Machine-learning estimates, not calculations

[ML-predicted r2SCAN+rVV10] Cu2ZnSnS4(100)/K3AuO(100): W_sep = 1.22 J m⁻²
[ML-predicted r2SCAN+rVV10] PtSi(101)/ScTe(10-10): W_sep = 1.26 J m⁻²
[ML-predicted r2SCAN+rVV10] PtSe2(0001)/RuSi(100) (remark: this method failed a lab check: work of separation): W_sep = 1.28 J m⁻²
[ML-predicted r2SCAN+rVV10] CoPt(101)/PtTe(0001): W_sep = 1.63 J m⁻²
[ML-predicted r2SCAN+rVV10] Ti2GaC(0001)/Ta5B6(010): W_sep = 5.8 J m⁻²
[ML-predicted r2SCAN+rVV10] bcc W(111)/HoTl(111): W_sep = 3.39 J m⁻²
[ML-predicted r2SCAN+rVV10] V3Si(100)/ε-GaSe(0001) (remark: this method failed a lab check: work of separation): W_sep = 1.37 J m⁻²
[ML-predicted r2SCAN+rVV10] Cr2AlC(0001)/GaF3(0001) (remark: this method failed a lab check: work of separation): W_sep = 2.11 J m⁻²
[ML-predicted r2SCAN+rVV10] VB(010)/Y2C3(100): W_sep = 3.51 J m⁻²
[ML-predicted r2SCAN+rVV10] I4/mmm TiGa3(101) on P4/mmm MnPd(110): W_sep = 3.1 J m⁻²
[ML-predicted r2SCAN+rVV10] Pt2Ge(10-10)/Mg(10-10): W_sep = 2.94 J m⁻²
[ML-predicted r2SCAN+rVV10] AlB2-type YSi2(10-11)/Sc2C(01-11): W_sep = 2.14 J m⁻²
[ML-predicted r2SCAN+rVV10] P4/mbm Hf3Ge2(100) on I4/mmm Y2BiO2(101): W_sep = 2.66 J m⁻²
[ML-predicted r2SCAN+rVV10] Pbam Ca2SnO4(010) on Fd-3m Mg2GeO4(111): W_sep = 2.42 J m⁻²
[ML-predicted r2SCAN+rVV10] Pm(0001)/WS2(0001) (remark: this method failed a lab check: work of separation): W_sep = 1.41 J m⁻²
[ML-predicted r2SCAN+rVV10] P-6m2 WN(0001) on P4mm BaTiO3(210) (remark: this method failed a lab check: work of separation): W_sep = 2.84 J m⁻²
[ML-predicted r2SCAN+rVV10] ScAlN2(100) [wurtzite (11-20)]/4H SiC(10-10): W_sep = 2.54 J m⁻²
[ML-predicted r2SCAN+rVV10] P21/m Nb2Se3(10-1) on Fm-3m Rh(111): W_sep = 1.81 J m⁻²
[ML-predicted r2SCAN+rVV10] P63/mmc Mg(0001) on Pnma BaCu2Se2(101) (remark: this method failed a lab check: work of separation): W_sep = 1.1 J m⁻²
[ML-predicted r2SCAN+rVV10] K(110)/TcP3(100) (remark: this method failed a lab check: work of separation): W_sep = 1.07 J m⁻²
[ML-predicted r2SCAN+rVV10] PtSb(10-10)/Bi2GeO5(100) (remark: this method failed a lab check: work of separation): W_sep = 0.36 J m⁻²
[ML-predicted r2SCAN+rVV10] Sc2C(0001)/AuSn4(001): W_sep = 2.41 J m⁻²
[ML-predicted r2SCAN+rVV10] ReO3(110) (rhenium trioxide type)–Cu(111) interface (remark: this method has passed no lab check, and failed one on pairs that react): W_sep = 0.88 J m⁻²
[ML-predicted r2SCAN+rVV10] CaO(001) (rock salt type)–Au(111) interface (remark: this method failed a lab check: a work of adhesion's change between two substrates): W_sep = 0.83 J m⁻²
[ML-predicted r2SCAN+rVV10] Ti3O(0001)/CoPt(100): W_sep = 5.43 J m⁻²
[ML-predicted r2SCAN+rVV10] Ta3N5(110)/GdScO3(110): W_sep = 1.87 J m⁻²
[ML-predicted r2SCAN+rVV10] Sr(10-11)/Ta2B(001): W_sep = 2.11 J m⁻²
[ML-predicted r2SCAN+rVV10] Fm-3m K2SiF6(111) on R-3m GeSb2Te4(0001): W_sep = 0.17 J m⁻²
[ML-predicted r2SCAN+rVV10] Ni2Si(001)/KCl(110) (remark: this method failed a lab check: work of separation): W_sep = 0.64 J m⁻²
[ML-predicted r2SCAN+rVV10] Li(100)/MgS(100) (remark: this method failed a lab check: work of separation): W_sep = 0.58 J m⁻²
[ML-predicted r2SCAN+rVV10] SiTe2(0001)/Nb3Se4(10-10): W_sep = 1.27 J m⁻²
[ML-predicted r2SCAN+rVV10] VB(111) (CrB type)–Be(0001) interface (remark: this method has passed no lab check, and failed one on pairs that react): W_sep = 4.33 J m⁻²